## LaPt2Zn (#166)
ML-r²SCAN results
sunlight absorbed by an opaque piece: 40 %

## Al3As2Sc6Te (#12)
ML-r2SCAN+rVV10 results
sunlight absorbed by an opaque piece: 51 %

## SrMgAg10 (Pmmm)
ML-r²SCAN results
sunlight absorbed by an opaque piece: 17 %

## Cu4Sn5 (#69)
ML-r²SCAN results
sunlight absorbed by an opaque piece: 21 %

## Rh3AuP8 (R-3)
ML-r²SCAN results
sunlight absorbed by an opaque piece: 55 %

## AgAl3As3Ca5Rh3 (#69)
ML-r²SCAN results
sunlight absorbed by an opaque piece: 52 %

## Al2LaPtSc2Zn3 (#194)
ML-r²SCAN results
sunlight absorbed by an opaque piece: 42 %

## Cu3Mg3Ru2 (#47)
ML-r²SCAN results
sunlight absorbed by an opaque piece: 41 %